Surrogate-model predictions

With ML-predicted r2SCAN+rVV10, we obtain for I-4 ZnAl2Se4(100) on P4/nmm SnO(001) a work of separation of 0.23 J/m².
With ML-predicted r2SCAN+rVV10, we obtain for R-3m LiPb(11-20) deposited on P63/mmc Be(0001) a work of separation of 1.39 J/m².